Estimates for ideal, clean interfaces

[ML-predicted r2SCAN+rVV10] hexagonal Na3P (0001)/cubic CdSe (110): work of separation (WoS) = 0.74 J/m2
[ML-predicted r2SCAN+rVV10] tetragonal MoO2 (101)/hexagonal AlN (11-20) (remark: this method failed a lab check: work of separation): work of separation (WoS) = 3.27 J/m2
[ML-predicted r2SCAN+rVV10] rhombohedral Bi2Te2S (0001)/palmierite-type Ba3P2O8 (0001): work of separation (WoS) = 0.25 J/m2
[ML-predicted r2SCAN+rVV10] F-43m AlP(110) on Pa-3 SrN2O6(110): work of separation (WoS) = 0.58 J/m2
[ML-predicted r2SCAN+rVV10] tetragonal Bi2O2Te (103)/tetragonal BaZrN2 (001): work of separation (WoS) = 0.88 J/m2
[ML-predicted r2SCAN+rVV10] P-3m1 HfTe2(0001) on P-3m1 Ta2C(0001): work of separation (WoS) = 1.37 J/m2
[ML-predicted r2SCAN+rVV10] orthorhombic BaI2 (101)/monoclinic Nb2O5 (100): work of separation (WoS) = 0.48 J/m2
[ML-predicted r2SCAN+rVV10] Fm-3m Pt(100) on I222 Ag2BaSnSe4(010) (remark: this method failed a lab check: work of separation): work of separation (WoS) = 2.1 J/m2
[ML-predicted r2SCAN+rVV10] cubic TiRu (100)/cubic TiIr3 (100): work of separation (WoS) = 6.06 J/m2
[ML-predicted r2SCAN+rVV10] CrB-type TaB (001)/cubic ScPdSb (110) (remark: this method failed a lab check: work of separation): work of separation (WoS) = 2.72 J/m2
[ML-predicted r2SCAN+rVV10] rock-salt TbAs (100)/orthorhombic Bi2S3 (100) (remark: this method failed a lab check: work of separation): work of separation (WoS) = 0.52 J/m2
[ML-predicted r2SCAN+rVV10] AlB2-type YSi2 (10-11)/cubic PbTiO3 (110) (remark: this method failed a lab check: work of separation): work of separation (WoS) = 1.72 J/m2
[ML-predicted r2SCAN+rVV10] D022 NbGa3 (101)/orthorhombic BaGeO3 (001) (remark: this method failed a lab check: work of separation): work of separation (WoS) = 0.81 J/m2
[ML-predicted r2SCAN+rVV10] cubic LaH2 (111)/orthorhombic Ru5Si3 (010): work of separation (WoS) = 2.6 J/m2
[ML-predicted r2SCAN+rVV10] cubic PrB6 (111)/hexagonal Na3As (10-10) (remark: this method failed a lab check: work of separation): work of separation (WoS) = 0.55 J/m2
[ML-predicted r2SCAN+rVV10] orthorhombic Ca2SnO4 (101)/cubic CdF2 (110): work of separation (WoS) = 1.31 J/m2
[ML-predicted r2SCAN+rVV10] Fm-3m Co2MnGe(100) on P42/mnm RuO2(110): work of separation (WoS) = 3.29 J/m2
[ML-predicted r2SCAN+rVV10] tetragonal Sn (101)/A-type Nd2O3 (0001) (remark: this method failed a lab check: work of separation): work of separation (WoS) = 0.59 J/m2
[ML-predicted r2SCAN+rVV10] rock-salt NdTe (100)/tetragonal W5Si3 (100): work of separation (WoS) = 1.87 J/m2
[ML-predicted r2SCAN+rVV10] Pnnm Pd2B(110) on P42/mnm Ti2N(110): work of separation (WoS) = 4.52 J/m2
[ML-predicted r2SCAN+rVV10] Pnma Nb2C(100) on Pa-3 PdAs2(100): work of separation (WoS) = 3.04 J/m2
[ML-predicted r2SCAN+rVV10] orthorhombic In4Se3 (010)/orthorhombic LaAsTe (001): work of separation (WoS) = 0.43 J/m2
[ML-predicted r2SCAN+rVV10] cubic Mo3Si (100)/β-W (110): work of separation (WoS) = 5.7 J/m2
[ML-predicted r2SCAN+rVV10] Cmcm FeAl6(001) on Fm-3m CeO2(111) (remark: this method failed a lab check: work of separation): work of separation (WoS) = 2.3 J/m2
[ML-predicted r2SCAN+rVV10] tetragonal Nb3B2 (100)/hexagonal ScB2 (10-11): work of separation (WoS) = 4.13 J/m2
[ML-predicted r2SCAN+rVV10] Pm-3n Mo3Si(110) on Pnma Sr3SiO(100) (remark: this method failed a lab check: work of separation): work of separation (WoS) = 2.37 J/m2
[ML-predicted r2SCAN+rVV10] hexagonal YCu5 (0001)/tetragonal CdZnTe2 (100) [zincblende (110)] (remark: this method failed a lab check: work of separation): work of separation (WoS) = 1.47 J/m2
[ML-predicted r2SCAN+rVV10] tetragonal CdSnP2 (100)/marcasite-type OsSb2 (010): work of separation (WoS) = 1.14 J/m2
[ML-predicted r2SCAN+rVV10] Pnma TiSi(001) on Im-3m K(100): work of separation (WoS) = 0.81 J/m2
[ML-predicted r2SCAN+rVV10] bcc Na (100)/trigonal BaZnO2 (01-12) (remark: this method failed a lab check: work of separation): work of separation (WoS) = 0.61 J/m2
[ML-predicted r2SCAN+rVV10] orthorhombic Ni2Ge (001)/HfO2 (010) [Pbca] (remark: this method failed a lab check: work of separation): work of separation (WoS) = 1.41 J/m2
[ML-predicted r2SCAN+rVV10] I4/mmm WSi2(101) on Pm-3n V3Si(111): work of separation (WoS) = 4.3 J/m2